Machine-learning estimates, not calculations

diamond cubic Si (Fd-3m), In_Si-Mn_i complex by ML-predicted HSE06 (remark: shallow levels aren't counted) → thermodynamic charge transition level (+1/0) from the valence band 0.84 eV